Neural-network predictions for known or invented materials (not simulated directly):

* β-Al1.5In0.5O3/β-AlGaO3 on β-Al1.5Ga0.5O3(−201): an ML model of a dielectric-dependent hybrid+SOC (remark: this method failed a lab check) valence band offset (first layer relative to the second layer) 0.3 eV
* SrSnO3–PbTi0.5Ge0.5O3 heterointerface (substrate: SrHfO3(001)): an ML model of a dielectric-dependent hybrid+SOC (remark: this method failed a lab check) valence band offset (first layer relative to the second layer) -1.5 eV
* CaSnO3–NaTaO3 heterointerface (substrate: SrHfO3(001)): an ML model of a dielectric-dependent hybrid+SOC (remark: this method failed a lab check) valence band offset (first layer relative to the second layer) -0.6 eV
* KTaO3–La0.5Y0.5ScO3 heterointerface (substrate: NdScO3(001)): an ML model of a dielectric-dependent hybrid+SOC (remark: this method failed a lab check) valence band offset (first layer relative to the second layer) 0.0 eV
* β-Ga2O3/β-Al1.25Ga0.75O3 on β-Ga2O3(−201): an ML model of a dielectric-dependent hybrid+SOC (remark: this method failed a lab check) valence band offset (first layer relative to the second layer) 0.3 eV
* β-Al0.25In0.25Ga1.5O3–β-Al1.25In0.5Ga0.25O3 heterointerface (substrate: β-Al0.5Ga1.5O3(001)): an ML model of a dielectric-dependent hybrid+SOC (remark: this method failed a lab check) valence band offset (first layer relative to the second layer) 0.1 eV
* β-(Al0.625Ga0.375)2O3–β-(In0.125Ga0.875)2O3 heterointerface (substrate: β-Ga2O3(001)): an ML model of a dielectric-dependent hybrid+SOC (remark: this method failed a lab check) valence band offset (first layer relative to the second layer) -0.2 eV
* β-In0.25Ga1.75O3/β-Al0.75Ga1.25O3 on β-Al0.25In0.25Ga1.5O3(010): an ML model of a dielectric-dependent hybrid+SOC (remark: this method failed a lab check) valence band offset (first layer relative to the second layer) -0.1 eV
* β-(Al0.375Ga0.625)2O3–β-Al0.75In0.5Ga0.75O3 heterointerface (substrate: β-In0.5Ga1.5O3(001)): an ML model of a dielectric-dependent hybrid+SOC (remark: this method failed a lab check) valence band offset (first layer relative to the second layer) 0.0 eV
* K0.5Na0.5SbO3–SrHfO3 heterointerface (substrate: SrHfO3(001)): an ML model of a dielectric-dependent hybrid+SOC (remark: this method failed a lab check) valence band offset (first layer relative to the second layer) 0.1 eV
* β-(In0.125Ga0.875)2O3–β-Al1.25In0.25Ga0.5O3 heterointerface (substrate: β-AlGaO3(−201)): an ML model of a dielectric-dependent hybrid+SOC (remark: this method failed a lab check) valence band offset (first layer relative to the second layer) 0.3 eV
* Sr0.5Pb0.5SnO3–AgNbO3 heterointerface (substrate: BaTiO3(001)): an ML model of a dielectric-dependent hybrid+SOC (remark: this method failed a lab check) valence band offset (first layer relative to the second layer) -0.2 eV
* La0.5Y0.5ScO3/PbSn0.5Ti0.5O3 on K0.5Ag0.5NbO3(001): an ML model of a dielectric-dependent hybrid+SOC (remark: this method failed a lab check) valence band offset (first layer relative to the second layer) -0.9 eV
* SrSnO3–LaScO3 heterointerface (substrate: SrZr0.75Sn0.25O3(001)): an ML model of a dielectric-dependent hybrid+SOC (remark: this method failed a lab check) valence band offset (first layer relative to the second layer) -0.6 eV
* LaAl0.25Y0.75O3–PbHfO3 heterointerface (substrate: Ca0.5Pb0.5HfO3(001)): an ML model of a dielectric-dependent hybrid+SOC (remark: this method failed a lab check) valence band offset (first layer relative to the second layer) -0.8 eV
* β-(Al0.375Ga0.625)2O3–β-(Al0.625Ga0.375)2O3 heterointerface (substrate: β-Sc2O3(010)): an ML model of a dielectric-dependent hybrid+SOC (remark: this method failed a lab check) valence band offset (first layer relative to the second layer) 0.1 eV